Values estimated by a neural network (not first-principles results).

Within ML-r²SCAN+rVV10, TaTeI3 (space group P2/c, No. 13) (temperature: 300) is found to have an average lattice thermal conductivity κ_L at 300 K without isotope scattering (Boltzmann transport equation, r2SCAN) of 0.8 W/(m K).
Li2In4AlAs3Se4 (space group I-4m2, No. 119) (temperature: 300) was studied in ML-r2SCAN, where its average lattice thermal conductivity κ_L at 300 K without isotope scattering (Boltzmann transport equation, r2SCAN) equals 9 W/(m K).
Within ML-r2SCAN, Nd2Ti2O7 (space group Fd-3m) (temperature: 300) is found to have an average lattice thermal conductivity κ_L at 300 K without isotope scattering (Boltzmann transport equation, r2SCAN) of 1.8 W/(m K).
Li2CdSiSe4 (space group Pmn21, No. 31) (absolute temperature 300 K) was studied in ML-r2SCAN, where its κ_L (isotopically pure) equals 3 W/(m K).
Within ML-r²SCAN+rVV10, ZnCdSe2 (space group P1, No. 1) (absolute temperature 300 K) is found to have a κ_L (isotopically pure) of 5 W/(m K).
Within ML-r2SCAN, Ti(SeS3)2 (space group P21/c) (at 300 K) is found to have a κ_L (isotopically pure) of 1.5 W/(m K).
Within ML-r2SCAN, Ca3ScAlSb4 (space group P-43n, No. 218) (temperature: 300) is found to have an average lattice thermal conductivity κ_L at 300 K without isotope scattering (Boltzmann transport equation, r2SCAN) of 1.7 W/(m K).
In2Pt2O7 (space group Fd-3m, No. 227) was studied in ML-r2SCAN, where its average lattice thermal conductivity κ_L at 300 K without isotope scattering (Boltzmann transport equation, r2SCAN) equals 14 W/(m K).